Task: estimate the ML-r2SCAN+rVV10 result for melt-quenched amorphous Si0.52Ba0.43Zr0.05Ox (remark: a learned potential made the glass).
Answer: mass per unit volume 4.13 g cm⁻³

Task: estimate the ML-r²SCAN result for amorphous Nb0.47Fe0.27B0.26 (remark: a learned potential made the glass).
Answer: mass per unit volume 7.70 g cm⁻³